According to ML-r2SCAN meta-GGA, the ordered SrTe₀.₇₅S₀.₂₅ (112̄0) surface in R3m, no. 160 has a VBM depth below vacuum of 4.91 eV.
According to ML-r2SCAN meta-GGA, the HfZnB₄P₆N₁₆ (0 0 1) surface in C2/c, no. 15 has a VBM depth below vacuum of 5.96 eV.
At the ML-r2SCAN meta-GGA level, the CaSc₂O₄ (2 1 0) surface in Pnma, no. 62 shows a VBM depth below vacuum of 5.64 eV.
According to ML-r²SCAN+rVV10, the SrAu₂F₈ (1 0 1) surface in P4/nnc, no. 126 has a VBM depth below vacuum of 8.52 eV.
At the ML-r2SCAN meta-GGA level, the Sr₃₂S₇N₁₆O (1 5 0) surface in Cmcm, no. 63 shows a VBM depth below vacuum of 2.25 eV.
At the ML-r²SCAN+rVV10 level, the (001) surface of BaSb2Ir2SF20 in P2/c shows a VBM depth below vacuum of 8.24 eV.
At the ML-r²SCAN+rVV10 level, the AlMo₄S₈ (0001) surface in R3m, no. 160 shows a VBM depth below vacuum of 5.03 eV.
At the ML-r²SCAN+U level, the Cu₂SnO₄ (2 1 1) surface in I4₁/a, no. 88 shows a VBM depth below vacuum of 5.95 eV.
According to ML-r2SCAN meta-GGA, the (11-20) surface of CdP4Ge4Te in R3m has a VBM depth below vacuum of 5.01 eV.
According to ML-r²SCAN+U, the RbBa₂FeO₅ (5 1 1̄) surface in C2/c, no. 15 has a VBM depth below vacuum of 3.84 eV.
At the ML-r2SCAN meta-GGA level, the Ca₃Pb₁₀S₁₃ (101̄1) surface in P3̄m1, no. 164 shows a VBM depth below vacuum of 4.64 eV.
At the ML-r2SCAN meta-GGA level, the Ag₂Ta₄O₁₁ (101̄7) surface in R3̄c, no. 167 shows a VBM depth below vacuum of 6.55 eV.
At the ML-r2SCAN meta-GGA level, the IrSiSe (1 1 1) surface in P2₁/c, no. 14 shows a VBM depth below vacuum of 5.33 eV.
According to ML-r2SCAN meta-GGA, the Mg₃SrO₄ (1 0 0) surface in I4/mmm, no. 139 has a VBM depth below vacuum of 4.06 eV.
According to ML-r²SCAN+rVV10, the (100) surface of Zn4Se3Cl2 in Pmn21 has a VBM depth below vacuum of 6.49 eV.
At the ML-r2SCAN meta-GGA level, the K₂CuFe(CN)₆ (4 0 1̄) surface in C2/m, no. 12 shows a VBM depth below vacuum of 6.44 eV.
According to ML-r²SCAN+rVV10, the (11-1) surface of NaHf7Hg7H8N17 in P21/c has a VBM depth below vacuum of 4.71 eV.
At the ML-r2SCAN meta-GGA level, the MgSi₇C₇ (011̄3) surface in P3m1, no. 156 shows a VBM depth below vacuum of 4.91 eV.
At the ML-r2SCAN meta-GGA level, the La₃Ga₃P₃N₁₁ (0 0 1) surface in Cmcm, no. 63 shows a VBM depth below vacuum of 4.74 eV.
According to ML-r2SCAN meta-GGA, the ScNbO₄ (1 0 0) surface in I4₁md, no. 109 has a VBM depth below vacuum of 7.66 eV.
According to ML-r²SCAN+rVV10, the Cs₂Sc₂US₆ (0 1 0) surface in C2/m, no. 12 has a VBM depth below vacuum of 3.48 eV.
At the ML-r²SCAN+rVV10 level, the SrAg₂GeSe₄ (202̄1) surface in P3₂21, no. 154 shows a VBM depth below vacuum of 5.21 eV.
According to ML-r²SCAN+rVV10, the Ga₃VO₇ (0 0 1) surface in P1̄, no. 2 has a VBM depth below vacuum of 7.81 eV.
At the ML-r2SCAN meta-GGA level, the TaNbGeO₇ (213̄0) surface in P6₃, no. 173 shows a VBM depth below vacuum of 7.79 eV.